# Values estimated by a neural network for materials that may not exist

| Crystal | Functional | Remark | Hole barrier from the first layer into the second [eV] |
|---|---|---|---|
| In0.9375Ga0.0625As0.0625P0.9375/Al0.5Ga0.5As0.375Sb0.625 heterojunction grown on InP(001) | ML-HSE06+SOC | this method failed a lab check | -0.72 |
| Ga0.5Al0.5As/MgSe heterojunction grown on GaAs(001) | ML-HSE06+SOC | this method failed a lab check | 1.64 |
| Hg0.375Cd0.4375Mg0.1875S0.5625Se0.25Te0.1875/InP heterojunction grown on CdSe(001) | ML-HSE06+SOC | this method failed a lab check | -0.27 |
| GaSb0.125As0.875/GaP0.1875As0.8125 heterojunction grown on Si0.40625Ge0.59375(001) | ML-HSE06+SOC | this method failed a lab check | 0.33 |
| Mg0.1875Zn0.8125Te/InAs heterojunction grown on GaSb(001) | ML-HSE06+SOC | this method failed a lab check | -0.20 |
| ZnS/Ga0.5Al0.5P heterojunction grown on GaP(001) | ML-HSE06+SOC | this method failed a lab check | -0.83 |
| Ga0.9375In0.0625N/Mg0.375Cd0.0625Zn0.5625O heterojunction grown on ZnO(10−10) | ML-HSE06+SOC | this method failed a lab check | 0.33 |
| AlSb/InP0.25As0.75 heterojunction grown on InP(110) | ML-HSE06+SOC | this method failed a lab check | 0.45 |
| Ga0.9375In0.0625As/AlSb0.1875As0.8125 heterojunction grown on GaSb(110) | ML-HSE06+SOC | this method failed a lab check | 0.34 |
| Ga0.125In0.875P/MgS heterojunction grown on GaAs(001) | ML-HSE06+SOC | this method failed a lab check | 2.19 |
| In0.5625Al0.1875Ga0.25As/Al0.75Ga0.25As0.1875Sb0.8125 heterojunction grown on InP(001) | ML-HSE06+SOC | this method failed a lab check | -0.51 |
| In0.1875Al0.3125Ga0.5P/Ge heterojunction grown on Ge(110) | ML-HSE06+SOC | this method failed a lab check | -1.17 |